Estimates from a network trained on simulations for real and hypothetical materials (not first-principles results)

When amorphous Hf89Al6Mg5 oxynitride with 15% N is calculated with ML-r²SCAN+rVV10 (remark: a learned potential made the glass), the formation energy is -3.36 eV/atom.
We ran ML-DFT (r2SCAN) on the (105) surface plane of MgS2Zn (space group I-42d) and found that its ionization energy is 6.49 eV.
We ran ML-DD-RSH-CAM on the point defect Zr_As in AsK2P2 (space group Cmc21) (remark: further charges may be stable) and found that its transition level above valence band (0/-1) is 1.65 eV.
We ran ML-r²SCAN with HSE06's shift on amorphous Si58B42 oxynitride with 38% N (remark: a learned potential made the glass; this method failed a lab check) and found that its estimated Tauc gap is 5.29 eV.
When amorphous Ge37As22S6Te35 is calculated with ML-r²SCAN+D3 (remark: a learned potential made the glass), the formation energy is 0.06 eV/atom.
We ran ML-DFT (r2SCAN) on Sr2Cu3Be4Ga3 (space group Cmmm) and found that its shear modulus is 52 GPa.
We ran ML-HSE06 with spin–orbit coupling on a Si0.65625Ge0.28125Sn0.0625/Hf0.0625Ge0.84375Ca0.09375 heterostructure on a (001) Si0.375Ge0.625 substrate (remark: this method failed a lab check) and found that its hole barrier from the first layer into the second is -0.40 eV.
When O diffusion via vacancies in Nb2O7Sn (space group Cmmm) (ion charge: 2, path: the easiest) is calculated with ML-HSE06 on a learned potential's paths, the migration barrier is 0.93 eV.
We ran ML-r²SCAN+rVV10 on BaErF5 (space group C2/c) and found that its shear modulus is 34.7 GPa.
We ran ML-hybrid DFT (HSE06) on the point defect Sb_V in O12Sb4V (space group P1) (remark: further charges may be stable) and found that its transition level above valence band (+1/0) is 0.93 eV.
We ran ML-r²SCAN+rVV10 with HSE06 band edges on P21/c MoO2(10-1) on F-43m ZnSe(110) (remark: this method failed a lab check) and found that its electron barrier is 1.42 eV.
When an Ir(111) coating on MnP-structured IrSi(011) is calculated with ML-r²SCAN+rVV10 (remark: this method failed a lab check), the work of separation is 3.93 J/m².